formula  symmetry  method  result
Sc6Ru5  P4mm  ML-DFT (r2SCAN)  shear modulus 51 GPa
BeThN2  Imm2  ML-DFT (r2SCAN)  bulk modulus 177 GPa